ML estimates (not simulated directly)

## monolayer Sb2Te3 on Pd(100)
ML-r2SCAN+rVV10 with HSE06 band edges results
remark: this method failed a lab check
electron barrier: 0.03 eV

## single-layer HfS2 in contact with HfSiS
ML-r2SCAN+rVV10 with HSE06 band edges results
remark: this method failed a lab check
electron barrier: 0.25 eV

## single-layer GaSe in contact with NbS2
ML-r2SCAN+rVV10 with HSE06 band edges results
remark: this method failed a lab check
electron barrier: 2.46 eV

## monolayer MoSi2N4 on ZrTe2
ML-r2SCAN+rVV10 with HSE06 band edges results
remark: this method failed a lab check
electron barrier: 1.37 eV